Surrogate-model predictions

quartz (silica) [P3₂21], defect pair of a K interstitial and a Li interstitial / estimated HSE06 / binding energy Eb (positive means attraction) for Fermi energy at the conduction band edge 0.05 eV
zincblende gallium arsenide, defect pair of a F-on-As substitution and an Y-on-Ga substitution / surrogate HSE06 / binding energy Eb (positive means attraction) for (F_As-Y_Ga) (q = -2) formed from F_As (q = -2) + Y_Ga (q = 0) 1.26 eV
A-lanthanum oxide, defect pair of a Na-on-La substitution and a Si-on-La substitution / ML-predicted HSE06 / binding energy Eb (positive means attraction) for Fermi energy at mid-gap 0.47 eV
HZO [Pc], defect pair of a Ca-on-Zr substitution and a F-on-O substitution, an ordered alloy / ML-predicted HSE06 / binding energy Eb (positive means attraction) for (Ca_Zr-F_O) (q = -3) formed from Ca_Zr (q = -2) + F_O (q = -1) 0.3 eV
HfO2 [Pca21], Mo on Hf's site next to Zr on Hf's site / estimated HSE06 / binding energy Eb (positive means attraction) for (Mo_Hf-Zr_Hf) (q = -4) formed from Mo_Hf (q = -4) + Zr_Hf (q = 0) 0.15 eV
zincblende SiGe, defect pair of a Li interstitial and a Na interstitial, an ordered alloy / ML-estimated HSE06 / binding energy Eb (positive means attraction) for (Liᵢ-Naᵢ) (q = +2) formed from Liᵢ (q = +1) + Naᵢ (q = +1) -0.23 eV
CaF2 [Fm-3m], Y on Ca's site next to a vacancy of Ca / ML-predicted HSE06 / binding energy Eb (positive means attraction) for (Y_Ca-V_Ca) (q = 0) formed from Y_Ca (q = +1) + V_Ca (q = -1) 0.59 eV
wurtzite ZnO [P63mc], Nb on Zn's site next to interstitial Cr / ML-predicted HSE06 / binding energy Eb (positive means attraction) for (Nb_Zn-Crᵢ) (q = +2) formed from Nb_Zn (q = +1) + Crᵢ (q = +1) 0.16 eV
cubic Y2O3 [Ia-3], Cl on O's site next to interstitial Cu / ML-estimated HSE06 / binding energy Eb (positive means attraction) for Fermi energy at the conduction band edge 0.31 eV
cubic zinc telluride, defect pair of an Y-on-Zn substitution and a Zr-on-Zn substitution / ML-HSE06 / binding energy Eb (positive means attraction) for neutral pair from neutral constituents 0.2 eV
bixbyite indium oxide [Ia3̄], defect pair of a Hf-on-In substitution and the O vacancy / ML-HSE06 / binding energy Eb (positive means attraction) for neutral pair from neutral constituents -0.56 eV
beta-silicon nitride, defect pair of a Fe-on-Si substitution and the Si vacancy / estimated HSE06 / binding energy Eb (positive means attraction) for neutral pair from neutral constituents 0.97 eV
w-aluminum nitride, defect pair of a Sn-on-Al substitution and an Y-on-Al substitution / ML-estimated HSE06 / binding energy Eb (positive means attraction) for neutral pair from neutral constituents 0.18 eV
alpha-tin monoxide [P4/nmm], defect pair of an Al-on-Sn substitution and a W-on-Sn substitution / ML-estimated HSE06 / binding energy Eb (positive means attraction) for Fermi energy at mid-gap 0.54 eV
zincblende silicon carbide, defect pair of a F-on-Si substitution and a S-on-C substitution / estimated HSE06 / binding energy Eb (positive means attraction) for Fermi energy at the valence band edge -0.37 eV
IGZO [P2/m], defect pair of a Fe-on-In substitution and a Li-on-Zn substitution, an ordered alloy / ML-HSE06 / binding energy Eb (positive means attraction) for (Fe_In-Li_Zn) (q = 0) formed from Fe_In (q = 0) + Li_Zn (q = 0) 0.25 eV
monoclinic gallium oxide, defect pair of a Sr-on-Ga substitution and a native Ga interstitial / ML-predicted HSE06 / binding energy Eb (positive means attraction) for (Sr_Ga-Gaᵢ) (q = +2) formed from Sr_Ga (q = -1) + Gaᵢ (q = +3) 1.67 eV
2H-WSe2 [P63/mmc], C on W's site next to interstitial Na / ML-HSE06 / binding energy Eb (positive means attraction) for (C_W-Naᵢ) (q = +1) formed from C_W (q = 0) + Naᵢ (q = +1) 0.25 eV
diamond (carbon), defect pair of substitutional Be and a N interstitial / ML-estimated HSE06 / binding energy Eb (positive means attraction) for neutral pair from neutral constituents 4.82 eV
zincblende indium phosphide, defect pair of a Ta-on-In substitution and the P vacancy / estimated HSE06 / binding energy Eb (positive means attraction) for (Ta_In-V_P) (q = 0) formed from Ta_In (q = +1) + V_P (q = -1) 1.01 eV
wurtzite GaN [P63mc], S on N's site next to interstitial O / surrogate HSE06 / binding energy Eb (positive means attraction) for (S_N-Oᵢ) (q = -1) formed from S_N (q = +1) + Oᵢ (q = -2) 1.19 eV
baddeleyite (zirconia), defect pair of a Ba-on-Zr substitution and a Hf-on-Zr substitution / surrogate HSE06 / binding energy Eb (positive means attraction) for (Ba_Zr-Hf_Zr) (q = +1) formed from Ba_Zr (q = +1) + Hf_Zr (q = 0) 0 eV
ZrSiO4 [I41/amd], Li on Si's site next to Ti on Si's site / ML-HSE06 / binding energy Eb (positive means attraction) for Fermi energy at mid-gap 0.2 eV
alpha-quartz germanium dioxide [P3₁21], defect pair of a F interstitial and a vanadium interstitial / estimated HSE06 / binding energy Eb (positive means attraction) for (Fᵢ-vanadiumᵢ) (q = +2) formed from Fᵢ (q = 0) + vanadiumᵢ (q = +2) 0.67 eV